Estimates, from a fitted model

Each compound, then its ML-estimated thermal conductivity λ [W m⁻¹ K⁻¹]
SrSn7N10 (space group Pc, no. 7) = 10.6
KAl0.96B0.04O2 = 3.20
F3KSr = 3.16
CaEuMg2Cu2Sb4 = 1.37
NbNi0.15Co0.85Sn = 6.1
Pr3AlN0.9062I0.0788O0.06 (space group Pm-3m, no. 221) = 14.4
GaGe7 = 17.7
Li0.8Na1.2O = 7.6
YPtSi = 16.0
Si3Cs3.339K0.371S0.22 = 0.481
ZnSnP0.3As1.7 (space group I-42d, no. 122) = 2.64
RbSi2H2NO7 = 1.46
VSe5 = 2.22
Mg0.94Be0.06Te = 4.27
Sn4ZnN6 = 18.5
TlBi0.9Sb0.1S2 = 0.61